Estimates for ideal, clean interfaces

* cubic SrHg(100) on β-WP2(021): surrogate r²SCAN+rVV10 work of separation (WoS) 2.4 J/m²
* hexagonal Pm(0001) on hexagonal GaN(0001)A: surrogate r²SCAN+rVV10 (remark: this method failed a lab check: work of separation) work of separation (WoS) 3.8 J/m²
* orthorhombic FeAl6(001) on rhombohedral SbI3(0001): surrogate r²SCAN+rVV10 (remark: this method failed a lab check: work of separation) work of separation (WoS) 0.7 J/m²
* hexagonal Zr5Al3C(10-10) on CsCl-type NdHg(100): surrogate r²SCAN+rVV10 work of separation (WoS) 2.6 J/m²
* hexagonal InN(10-10) on orthorhombic MoO3(100): surrogate r²SCAN+rVV10 work of separation (WoS) 0.5 J/m²
* Immm V3B4(001) on F-43m CdTe(100): surrogate r²SCAN+rVV10 (remark: this method failed a lab check: work of separation) work of separation (WoS) 1.9 J/m²
* tetragonal TaAs(101) on rhombohedral CuInO2(01-12): surrogate r²SCAN+rVV10 (remark: this method failed a lab check: work of separation) work of separation (WoS) 2.3 J/m²
* tetragonal FePd(001) on hexagonal NbN(10-12): surrogate r²SCAN+rVV10 work of separation (WoS) 5 J/m²
* hexagonal MgB2(10-10) on orthorhombic Ru2Si(100): surrogate r²SCAN+rVV10 work of separation (WoS) 6.1 J/m²
* tetragonal Pd4Se(100) on CsCl-type PrCd(100): surrogate r²SCAN+rVV10 work of separation (WoS) 4.2 J/m²
* tetragonal Zr2Ni(101) on β-Mo2N(100): surrogate r²SCAN+rVV10 work of separation (WoS) 3.5 J/m²
* β′-TaRu(111) on hexagonal LaZn5(10-10): surrogate r²SCAN+rVV10 work of separation (WoS) 3.9 J/m²